Estimated by a model fitted to DFT

[estimated r2SCAN+rVV10] Pm-3m HoHg(111) on F-43m AlSb(111)A (remark: this method failed a lab check: work of separation): ideal work of separation (W_sep) = 2.13 J/m²
[estimated r2SCAN+rVV10] Pnma CaTiO3(010) on I-4 ZnAl2Se4(001): ideal work of separation (W_sep) = 1.19 J/m²